Surrogate-model predictions

When an interstitial C atom paired with a single Ba atom replacing Hf at nearest-neighbour distance in monoclinic HfO2 (space group P21/c) is calculated with ML-estimated HSE06 (remark: shallow levels aren't counted), the ε(0/-1) referenced to the valence band edge is 3.38 eV.
When the nearest-neighbour configuration of the Hf-on-Ga substitution and one Cr atom in an interstitial position in wurtzite GaN is calculated with ML-HSE06 (remark: shallow levels aren't counted), the +3/+2 thermodynamic level (from VBM) is 1.09 eV.
We ran ML-HSE06 on Mn occupying one La site as a nearest neighbour of a single La vacancy in hexagonal La2O3 (remark: shallow levels aren't counted) and found that its transition level above valence band (0/-2) is 1.57 eV.
We ran ML-HSE06 on the O vacancy paired with one Re atom in place of a host Ga atom at nearest-neighbour distance in crystalline InGaZnO4, with Ga and Zn ordered in rows (remark: shallow levels aren't counted) and found that its ε(+2/+1) − E_V is 2.36 eV.
We ran ML-predicted HSE06 on Ca on Ce's site next to Re on Ce's site in ceria (CeO2) (remark: shallow levels aren't counted) and found that its +3/+1 ionization level above the VBM is 0.65 eV.
When the Ca_Hf substitutional defect in the first coordination shell of Sr substituting for Hf in Hf0.5Zr0.5O2 in hafnia's polar orthorhombic form, with Hf and Zr in alternate (001) planes is calculated with ML-HSE06 (remark: shallow levels aren't counted), the thermodynamic charge transition level (-2/-4) from the valence band is 1.74 eV.
We ran ML-estimated HSE06 on Li on Al's site next to a vacancy of Al in wurtzite AlN (remark: shallow levels aren't counted) and found that its -4/-5 level relative to the VBM is 3.8 eV.
When the Cl_C-Te_C complex in 4H-SiC is calculated with ML-estimated HSE06 (remark: shallow levels aren't counted), the position of the +5/+3 level above the VBM is 1.13 eV.
We ran surrogate HSE06 on As on O's site next to In on Zn's site in wurtzite ZnO (remark: shallow levels aren't counted) and found that its thermodynamic charge transition level (+1/0) from the valence band is 0.94 eV.
When tellurium at a substitutional site next to vanadium at an interstitial site in diamond cubic Si (space group Fd-3m) is calculated with ML-HSE06 hybrid DFT (remark: shallow levels aren't counted), the (+/0) thermodynamic transition level above the valence band edge is 1.05 eV.
When Y on the Zr sublattice paired with W substituting for Zr at nearest-neighbour distance in monoclinic ZrO2 is calculated with estimated HSE06 (remark: shallow levels aren't counted), the transition level above valence band (-1/-2) is 5.01 eV.
We ran ML-HSE06 on F replacing an As atom next to La substituting for Al in zinc-blende AlAs (remark: shallow levels aren't counted) and found that its transition level above valence band (+1/0) is 0.9 eV.
We ran estimated HSE06 on Ni on the Si site beside N substituting for O in hafnon, HfSiO4 (remark: shallow levels aren't counted) and found that its location of ε(+2/+1) above the valence band edge is 1.74 eV.
We ran ML-predicted HSE06 on the Li_Ge-V_O pair in rutile GeO2 (remark: shallow levels aren't counted) and found that its position of the +2/+1 level above the VBM is 0.3 eV.
When the B_Ga-Fe_i pair in β-Ga2O3 (space group C2/m) is calculated with estimated HSE06 (remark: shallow levels aren't counted), the ε(+2/+1) − E_V is 2.25 eV.
When a nearest-neighbor pair of a H_i interstitial and silver at a carbon site in diamond (C) is calculated with ML-HSE06 (remark: shallow levels aren't counted), the transition level for 0/-1 relative to the VBM is 2.07 eV.
We ran ML-estimated HSE06 on a P_O substitution paired with silicon substituting for oxygen in α-quartz SiO2 (remark: shallow levels aren't counted) and found that its transition level above valence band (0/-1) is 4.79 eV.
When the Mo_Cd substitutional defect with Cl at an interstitial site as its nearest neighbour in zinc-blende CdTe is calculated with ML-HSE06 (remark: shallow levels aren't counted), the (+1/0) level measured from the valence band maximum is 0.33 eV.
When the nearest-neighbour pair of the Mg vacancy and the Cl interstitial in MgO (space group Fm-3m) is calculated with estimated HSE06 (remark: shallow levels aren't counted), the +1/0 level, VBM-referenced is 0.63 eV.
When a nearest-neighbor pair of Zr in place of one Al atom and Sr substituting for Al in α-Al2O3 is calculated with estimated HSE06 (remark: shallow levels aren't counted), the transition level above valence band (0/-1) is 6.62 eV.
When the N_O substitutional defect immediately neighbouring As at a site normally held by Y in bixbyite Y2O3 is calculated with ML-HSE06 (remark: shallow levels aren't counted), the transition level for +5/+4 relative to the VBM is 1.08 eV.
When Co on Ge's site next to S on Ge's site in diamond-cubic Ge is calculated with surrogate HSE06 (remark: shallow levels aren't counted), the transition level above valence band (+1/0) is 0.55 eV.